Rough figures, taken from calculations and perturbed at random.

With approximate r2SCAN+rVV10 with HSE06 band edges, the conduction offset (film less substrate) for a Rh$_{2}$O$_{3}$ (100) [Pbcn]/Cs$_{2}$S (100) [Pnma] heterostructure is -0.75 eV.
Applied to a RbTbSe$_{2}$ (0001) [R$\bar{3}$m]/BN (0001) [P6$_{3}$/mmc] heterostructure (remark: 4f levels left out), approximate r2SCAN+rVV10 with HSE06 band edges gives the conduction offset (film less substrate) as 1.2 eV.
Going by approximate r2SCAN+rVV10 with HSE06 band edges, the conduction offset (film less substrate) for a BaZrO$_{3}$ (110) [Pm$\bar{3}$m]/Mg$_{3}$P$_{2}$ (110) [Ia$\bar{3}$] heterostructure should be -0.11 eV.
For Pca21 HfO2(100) on R-3c AlF3(01-12), approximate r2SCAN+rVV10 with HSE06 band edges gives the conduction offset (film less substrate) as -1.2 eV.
The approximate r2SCAN+rVV10 with HSE06 band edges prediction for the conduction offset (film less substrate) of a La$_{2}$O$_{3}$ (110) [Ia$\bar{3}$]/InSb (110) [F$\bar{4}$3m] heterostructure is about 2.72 eV.
For the conduction offset (film less substrate) of a BeP$_{2}$ (11$\bar{1}$) [C2/c]/HfO$_{2}$ (111) [Fm$\bar{3}$m] heterostructure, approximate r2SCAN+rVV10 with HSE06 band edges yields about -1.5 eV.
Based on approximate r2SCAN+rVV10 with HSE06 band edges, the conduction offset (film less substrate) for a Ca$_{4}$As$_{2}$O (001) [I4/mmm]/HfPdSn (100) [F$\bar{4}$3m] heterostructure is estimated at -0.04 eV.
